# Neural-network predictions for real and hypothetical materials

Calculations on TiMnCs2Se4 in Fddd with ML-r2SCAN+rVV10 yield a density of states effective mass of holes of 7 mₑ.

With ML-r2SCAN+rVV10, we obtain for Ge2H6CsN4O4P in I-4m2 a density of states effective mass of holes of 8 mₑ.

With ML-r2SCAN, we obtain for NdLuH6 in R-3m a density of states effective mass of holes of 0.33 mₑ.

Calculations on MnBi4Se7 in C2/m with ML-HSE06 yield a density of states effective mass of holes of 1.2 mₑ.

Calculations on Sn2Pb2Rb2O7 in P-3m1 with ML-r2SCAN yield a density of states effective mass of holes of 7 mₑ.

With ML-r2SCAN, we obtain for NaKGeF6 in Pnma a density of states effective mass of holes of 22 mₑ.

With ML-r2SCAN, we obtain for PdNaF3 in Pnma a density of states effective mass of holes of 5 mₑ.

With ML-r2SCAN+U, we obtain for V9RbFr2O7F17 in Ccc2 a density of states effective mass of holes of 9 mₑ.

With ML-r2SCAN, we obtain for CaF3 in P6322 a density of states effective mass of holes of 10 mₑ.

With ML-r2SCAN+rVV10, we obtain for IrAuBr4 in C2/c a density of states effective mass of holes of 3.4 mₑ.

Calculations on ThTl3Cl7 in Cm with ML-r2SCAN+rVV10 yield a density of states effective mass of holes of 3.3 mₑ.

With ML-r2SCAN+rVV10, we obtain for Cs4Na3CaSbTe3 in C2/m a density of states effective mass of holes of 5 mₑ.

With ML-r2SCAN, we obtain for GaBN2 in Pmn21 a density of states effective mass of holes of 1.5 mₑ.

Calculations on TlNaSO4 in P31c with ML-r2SCAN yield a density of states effective mass of holes of 7 mₑ.

Calculations on NpIr2Na2S6 in C2/m with ML-r2SCAN+rVV10 yield a density of states effective mass of holes of 6 mₑ.

Calculations on RbBe2Sb3O10 in C2/c with ML-r2SCAN yield a density of states effective mass of holes of 9 mₑ.

With ML-r2SCAN+rVV10, we obtain for AuCdCsSe2 in P21 a density of states effective mass of holes of 1.6 mₑ.

Calculations on InLa4N5 in I4 with ML-r2SCAN yield a density of states effective mass of holes of 3.2 mₑ.

Calculations on Sb4O5Cl2 in P21/c with ML-r2SCAN+rVV10 yield a density of states effective mass of holes of 2.9 mₑ.

Calculations on AgCd2InSb4 in Pc with ML-r2SCAN yield a density of states effective mass of holes of 0.7 mₑ.

With ML-r2SCAN, we obtain for HoSi15Rh2BrN14O12 in P4/mmm a density of states effective mass of holes of 5 mₑ.

Calculations on PdBa3As2 in Pnma with ML-r2SCAN+rVV10 yield a density of states effective mass of holes of 1.6 mₑ.

With ML-r2SCAN+U, we obtain for MgHfS3O12 in R3c a density of states effective mass of holes of 13 mₑ.

Calculations on ordered Hg0.5Zn0.5Se in P-4m2 with ML-r2SCAN+rVV10 yield a density of states effective mass of holes of 1.1 mₑ.